| Crystal | Space group | Case | Functional | Work function φ [eV] |
|---|---|---|---|---|
| Zr3TaSi2 | Fmm2 | (010) surface plane | ML-r2SCAN meta-GGA | 3.54 |